Wherever a method is named below, the value is a machine-learned estimate of what it would give, not a calculation or measurement. Some random noise has been added.

The predicted capture energy (drop in energy on adding one neutral interstitial to the neutral cluster) for the defect in diamond cubic Si (Fd-3m) made by adding the ruthenium interstitial to a monovacancy with two Te substituted in its first shell, using ML-estimated HSE06, is 2.13 eV.
The ML-estimated HSE06 number for the neutral-interstitial binding energy of the complex formed when interstitial vanadium joins a vacancy decorated with two S on adjacent substitutional sites in diamond cubic Si (Fd-3m) is about 1.6 eV.
If you need the stepwise interstitial binding energy for a complex of one vacancy and one Sn on adjoining lattice sites in diamond-cubic Ge with interstitial iron attached (remark: all defects neutral), ML-estimated HSE06 gives about 3.2 eV.
For titanium at an interstitial site trapped by a vacancy decorated with one Sn on adjacent substitutional sites in Ge, the interstitial trapping energy (energy before capture minus energy after, neutral charge states throughout) expected from ML-estimated HSE06 is about 2.4 eV.
As for the defect in diamond cubic Si (Fd-3m) made by adding one oxygen atom in an interstitial position to a single Sb4V defect, the interstitial binding energy (relative to the existing neutral cluster and a distant neutral interstitial, positive if bound) with ML-estimated HSE06 comes out at 1.0 eV.
With the ML-estimated HSE06 functional, the overall cluster binding energy (all species neutral, positive when more stable than the fully separated parts) for the Se3SV cluster in diamond cubic elemental silicon (Fd-3m) works out to 11.12 eV.
For the interstitial detachment energy (cost of moving the added interstitial far from the cluster, all species neutral) for Ge containing the Ta_i defect attached to a vacancy whose nearest neighbours include one As, the ML-estimated HSE06 value is about 2.9 eV.
With ML-estimated HSE06, the incremental binding energy (separate cluster and interstitial minus the combined complex, all neutral) for the vacancy-centred GaV cluster in diamond cubic Si (Fd-3m, no. 227) with an extra chromium atom between lattice sites attached is 2.55 eV.
At the ML-estimated HSE06 level, the cumulative binding energy for a dopant-vacancy complex of composition Be3TeV in α-Ge (remark: all defects neutral) is 4.7 eV.
